Estimates, from a fitted model

Columns: ML-estimated enthalpy of formation [eV/atom]; ML-estimated hardness [gigapascals]
RhKO₂ is -1.32, 6.5
AgPrF₄ is -3.25, 1.93
I4₁/amd Ge₂La is -0.70, 2.68
Rb2HgCl6 is -1.40, 0.61
Cu2TiGa is -0.29, 3.86
FeMoSe₂O₈ is -1.38, 3.75
NaErF4 is -4.00, 1.88
DyTi6Al8Ga7Cu4 is -0.46, 6.4
SrBi₂MoSO₁₀ is -1.92, 2.80
K7P4 is -0.49, 1.36
KFeSe2O8 is -1.21, 3.45
P2₁/c SrSi₇ is -0.17, 7.3
ReHgClO₅ is -1.09, 1.75
Cu₃Se₃As is -0.19, 1.92
FOTi is -3.38, 8.3
GdMo2I8Cl3 is -0.84, 1.28
rubidium hexafluorostannate (Rb₂SnF₆) is -2.97, 0.98
Pna21 SrRbPO4 is -3.00, 3.18
YbMn₂ is -0.10, 3.67
K₃O is -0.91, 0.458
O₇Ru₂Mn₂ is -1.51, 12.5
Hg3S6Te is -0.16, 1.14
I-42d Si26W15 is -0.29, 14.0
Rb₂GeBr₆ is -1.34, 0.85